Estimates, from a fitted model

Columns: ML-estimated forbidden gap [electron volts]; ML-estimated thermal conductivity [W/(m K)]; ML-estimated highest phonon frequency ω_max [cm^-1]; ML-estimated melting point [kelvin]; ML-estimated Young modulus [GPa]
Rb3Cd2Ag2Br2Cl7 is 3.62, 0.52, 264, 729, 26.0
As3O5 is 4.07, 2.4, 868, 592, 33.4
AlI3O9 is 4.26, 1.6, 879, 755, 61
Ba1.2Sr0.8CaB2O6 is 5.95, 2.1, 1270, 1653, 95
La2AlN4 is 1.97, 3.3, 904, 1721, 172
Tm1.8Ho0.2S3 is 2.51, 1.8, 343, 1862, 91
Ce(InSe2)3 is 1.06, 0.74, 222, 1293, 53
K2TiN2 is 2.08, 3.7, 826, 1204, 66
Al0.53Ga2.47Fe (P42/mnm, #136) is 0.36, 3.5, 372, 1073, 174
In0.67Ga0.33P (P63mc, #186) is 1.75, 12, 362, 1329, 96
SnMn0.2Sb1.8Te4 (R-3m, #166) is 0.36, 0.69, 168, 842, 47.0
Ba3Er0.5La1.5P4S16 (Pbcn, #60) is 3.41, 0.9, 589, 1308, 42.7
Dy1.54La0.46Zr2O7 is 4.89, 1.5, 787, 2467, 226
PS2 is 3.14, 4.2, 635, 659, 22.1
Ba0.8Cd1.2YInTe5 is 1.27, 0.56, 201, 1252, 41.7
Sr0.42Ca0.58MnO3 is 1.46, 2.5, 732, 1869, 240